Values estimated by a neural network for real and hypothetical materials.

Calculations on Ba3 O9 Ti1 Zr2 (space group #15) with ML-r2SCAN yield a stiffness matrix element C13 of 96 GPa. With ML-HSE06, we obtain for Nb4MoO13 (space group Pm) a refr. index of 2.1. With ML-r2SCAN + spin-orbit coupling, we obtain for Cs1 F6 H1 Hg1 (space group #8) a bandgap (r2SCAN, SOC included) of 1.0 eV. With ML-r2SCAN+rVV10, we obtain for MgB7(011) [Imma] with a PtSb(10-11) [P63/mmc] overlayer a shortest nearest-neighbor distance across the interface of 2.1 Å. With ML-r2SCAN, we obtain for Bi4 Ga2 Sr1 (space group #65) a 450 nm reflectance of 66 %. Calculations on CuAsAl3 (space group P21/m) with ML-r2SCAN yield a volume-normalized absorption cross section of a small nanosphere in water (400–700 nm) of 10 μm²/μm³. With ML-r2SCAN, we obtain for Al2 As1 Li1 N4 (space group #13) a r2SCAN band gap before spin-orbit correction of 3.6 eV. Calculations on Ag1 F6 Na1 Si1 (space group #12) with ML-r2SCAN yield an average volume per atom of 13 Å³/atom. With ML-r2SCAN, we obtain for a (11-20)-oriented surface of silver gallium oxide (space group #166) a predicted surface gap of 1.1 eV. Calculations on Be2 Li1 Mg4 O8 Tl1 (space group #13) with ML-r2SCAN yield a magnetic moment per atom of 0.00 μ_B/atom. Calculations on Au1 Zn11 Zr1 (space group #12) with ML-r2SCAN yield a lowest volume plasmon energy Ep of 13 eV. Calculations on CeMnAu3 (space group P63/mmc) with ML-r2SCAN yield a resistivity–mean free path product along the best axis of 17 ×10⁻¹⁶ Ω m².